Within ML-DFT-r2SCAN, amorphous Fe60Ni19Zr21 (remark: a learned potential made the glass) is found to have a material density of 7.64 g/cm³.